{"formula": "neodymium dititanate (Nd₂Ti₂O₇)", "sg": "P2₁/c, No. 14", "xc": "ML-DD-r²SCANH", "remark": "4f levels left out", "estimated band gap Eg [eV]": 6.54}
{"formula": "Ag2PuBr6", "sg": "P-31m", "xc": "ML-DFT-HSE06", "estimated band gap Eg [eV]": 1.17}
{"formula": "Al₂Ge₂S₇", "sg": "Pmn2₁, No. 31", "xc": "ML-DD-RSH-CAM", "estimated band gap Eg [eV]": 4.14}
{"formula": "W₂Sr₄LiN₇", "sg": "P2/c, No. 13", "xc": "ML-DFT-HSE06", "estimated band gap Eg [eV]": 3.29}